Estimates for ideal, clean interfaces

## Sc2C (01-11) [P-3m1] deposited on GdNbO4 (110) [C2/c]
ML-predicted r2SCAN+rVV10 results
remark: this method failed a lab check: work of separation
ideal work of separation (W_sep): 1.85 J/m²

## P63/mmc K3Bi(10-10) on F-43m SiC(110)
ML-predicted r2SCAN+rVV10 results
ideal work of separation (W_sep): 0.69 J/m²

## SrPd2 (110) [Fd-3m] deposited on Pd2B (101) [Pnnm]
ML-predicted r2SCAN+rVV10 results
ideal work of separation (W_sep): 2.88 J/m²

## I41/amd Sn(110) on Pm-3m ScF3(100)
ML-predicted r2SCAN+rVV10 results
remark: this method failed a lab check: work of separation
ideal work of separation (W_sep): 0.44 J/m²

## TiAl (101) coating on RhSi (001)
ML-predicted r2SCAN+rVV10 results
remark: this method has passed no lab check, and failed one on pairs that react
separation work: 3.53 J/m²

## P63/mmc Ta3AlC2(0001) on R-3m B6P(01-12)
ML-predicted r2SCAN+rVV10 results
remark: this method failed a lab check: work of separation
ideal work of separation (W_sep): 5.04 J/m²

## P4/mmm NbIr(100) on I41/amd YSi2(103)
ML-predicted r2SCAN+rVV10 results
ideal work of separation (W_sep): 4.28 J/m²

## Sb(0001) on NbB(111) (CrB structure)
ML-predicted r2SCAN+rVV10 results
remark: this method has passed no lab check, and failed one on pairs that react
separation work: 1.48 J/m²

## Im-3m Na(110) on R-3m NaErS2(0001)
ML-predicted r2SCAN+rVV10 results
remark: this method failed a lab check: work of separation
ideal work of separation (W_sep): 0.63 J/m²

## Li(110) on LaPO4(010) (monazite structure)
ML-predicted r2SCAN+rVV10 results
remark: this method failed a lab check: a work of adhesion's change between two substrates
separation work: 0.81 J/m²

## Pm-3m HoTl(110) on P42/mnm ZnF2(110)
ML-predicted r2SCAN+rVV10 results
remark: this method failed a lab check: work of separation
ideal work of separation (W_sep): 1.71 J/m²

## WC (10-11) [P-6m2] deposited on Sr2NBr (10-14) [R-3m]
ML-predicted r2SCAN+rVV10 results
remark: this method failed a lab check: work of separation
ideal work of separation (W_sep): 2.07 J/m²

## HoRh (100) [Pm-3m] deposited on K (100) [Im-3m]
ML-predicted r2SCAN+rVV10 results
ideal work of separation (W_sep): 1.2 J/m²

## W5Si3 (101) [I4/mcm] deposited on Ti5Te4 (110) [I4/m]
ML-predicted r2SCAN+rVV10 results
ideal work of separation (W_sep): 1.74 J/m²

## VIr3 (100) [Pm-3m] deposited on Y4C5 (100) [Pbam]
ML-predicted r2SCAN+rVV10 results
ideal work of separation (W_sep): 2.93 J/m²

## Cu2CdGeS4 (010) [Pmn21] deposited on K2Se3 (110) [Cmc21]
ML-predicted r2SCAN+rVV10 results
ideal work of separation (W_sep): 0.48 J/m²

## TmAu (100) [Pm-3m] deposited on Pt2Ge3 (201) [Pnma]
ML-predicted r2SCAN+rVV10 results
ideal work of separation (W_sep): 3.28 J/m²

## Pd (110) [Fm-3m] deposited on InAs (110) [F-43m]
ML-predicted r2SCAN+rVV10 results
remark: this method failed a lab check: work of separation
ideal work of separation (W_sep): 2.63 J/m²

## CuAu (101) coating on Mg-terminated KMgF3 (001)
ML-predicted r2SCAN+rVV10 results
remark: this method failed a lab check: a work of adhesion's change between two substrates
separation work: 0.53 J/m²

## OsAs2 (010) [Pnnm] deposited on CaS (100) [Fm-3m]
ML-predicted r2SCAN+rVV10 results
ideal work of separation (W_sep): 0.4 J/m²

## P-3m1 SrMg2As2(10-11) on P4/nmm AcOCl(001)
ML-predicted r2SCAN+rVV10 results
ideal work of separation (W_sep): 0.41 J/m²

## NbGa3 (001) [I4/mmm] deposited on TaB (010) [Cmcm]
ML-predicted r2SCAN+rVV10 results
ideal work of separation (W_sep): 4.41 J/m²

## CaMg2N2 (10-11) [P-3m1] deposited on Ag2BaS2 (10-11) [P-3m1]
ML-predicted r2SCAN+rVV10 results
ideal work of separation (W_sep): 0.71 J/m²

## Ni (110) [Fm-3m] deposited on V2C (110) [Pbcn]
ML-predicted r2SCAN+rVV10 results
ideal work of separation (W_sep): 5.03 J/m²